Surrogate-model predictions

formula, theory, remark, result
Pm-3m HoTl(111) on P63/mmc Ta3AlC2(0001), surrogate r²SCAN+rVV10, -, work of separation per unit area 3.27 J/m2
tetragonal Zr3Te(101) deposited on cubic Li(110), surrogate r²SCAN+rVV10, -, work of separation per unit area 1.5 J/m2
cubic VFeSb(110) deposited on cubic AlP(110), surrogate r²SCAN+rVV10, -, work of separation per unit area 2.53 J/m2
Pbca HfO2(010) on C2/c YNbO4(010), surrogate r²SCAN+rVV10, -, work of separation per unit area 2.72 J/m2
tetragonal Mo2N(001) deposited on cubic LuNiSb(110), surrogate r²SCAN+rVV10, this method failed a lab check: work of separation, work of separation per unit area 2.4 J/m2
monoclinic Sr2B2O5(001) deposited on orthorhombic NdRhO3(100), surrogate r²SCAN+rVV10, -, work of separation per unit area 1.54 J/m2
hexagonal LaZn5(10-10) deposited on orthorhombic CoGe2(111), surrogate r²SCAN+rVV10, -, work of separation per unit area 2.39 J/m2
In(101) deposited on ThO2(111), surrogate r²SCAN+rVV10, this method failed a lab check: a work of adhesion's change between two substrates, interface separation energy 0.54 J/m2
cubic YPt3(110) deposited on tetragonal AuI(001), surrogate r²SCAN+rVV10, this method failed a lab check: work of separation, work of separation per unit area 1.06 J/m2
cubic LaPd3(100) deposited on tetragonal Ta2Ni(110), surrogate r²SCAN+rVV10, -, work of separation per unit area 4.47 J/m2
monoclinic Pt5Se4(001) deposited on tetragonal Ni3P(100), surrogate r²SCAN+rVV10, -, work of separation per unit area 1.87 J/m2
cubic Fe3Al(110) deposited on tetragonal ZnSnAs2(110), surrogate r²SCAN+rVV10, this method failed a lab check: work of separation, work of separation per unit area 2.12 J/m2
hexagonal Co(0001) deposited on trigonal BaMg2Bi2(0001), surrogate r²SCAN+rVV10, this method failed a lab check: work of separation, work of separation per unit area 1.67 J/m2
tetragonal W2B(101) deposited on tetragonal Mo2B(001), surrogate r²SCAN+rVV10, -, work of separation per unit area 6.08 J/m2
Cmcm VB(010) on P42/mnm CrO2(101), surrogate r²SCAN+rVV10, -, work of separation per unit area 3.98 J/m2
Ca(111) on NiSi2(110) (fluorite structure), surrogate r²SCAN+rVV10, "this method has passed no lab check, and failed one on pairs that react", interface separation energy 2.28 J/m2
tetragonal PbTiO3(210) deposited on orthorhombic RuSb2(110), surrogate r²SCAN+rVV10, -, work of separation per unit area 0.88 J/m2
cubic SrPd2(111) deposited on cubic ZrO2(111), surrogate r²SCAN+rVV10, this method failed a lab check: work of separation, work of separation per unit area 1.19 J/m2
tetragonal TaRu(101) deposited on cubic Pd13Te3(111), surrogate r²SCAN+rVV10, -, work of separation per unit area 4.05 J/m2
cubic HfW2(111) deposited on hexagonal LiPd(0001), surrogate r²SCAN+rVV10, -, work of separation per unit area 4.45 J/m2
orthorhombic FeAl3Si2(110) deposited on cubic Mo(110), surrogate r²SCAN+rVV10, -, work of separation per unit area 4.16 J/m2
rhombohedral Ba2BiSbO6(10-14) deposited on cubic CoO(100), surrogate r²SCAN+rVV10, -, work of separation per unit area 1 J/m2
Fm-3m HfC(100) on Cmcm LaRh(010), surrogate r²SCAN+rVV10, -, work of separation per unit area 1.65 J/m2
cubic TiN(100) deposited on cubic HoN(100), surrogate r²SCAN+rVV10, this method failed a lab check: work of separation, work of separation per unit area 1.24 J/m2